Calculated results with some random noise added

With approximate HSE06, we obtain for La in place of one Hf atom paired with substitutional Sc on the Hf sublattice in monoclinic HfO2 (remark: the host may rearrange around La_Hf–Sc_Hf(0)) an energy of the 0/-2 transition above the valence band top of 1.3 eV.